compound & symmetry & case & method & remark & result \\
\hline
NiAsO3 & P-31m & - & ML-r2SCAN meta-GGA & - & bulk modulus K 115 GPa \\
TbTa₂Co₂Cu₆ & Cm & (010)-oriented surface & ML-r2SCAN meta-GGA & - & E_vac − EF 4.15 eV \\
Sc₂AlCo₃Pd₂Pt & Cmcm & - & ML-r2SCAN meta-GGA & - & bulk modulus K 150 GPa \\
a-HfO₂-Sc₂O₃-BaO-ZrO₂ (12.4 mol% Sc₂O₃, 11.2 mol% BaO and 10.1 mol% ZrO₂, balance HfO₂) & - & - & ML-r²SCAN+rVV10 & a learned potential made the glass & ρ 7.47 g/cc \\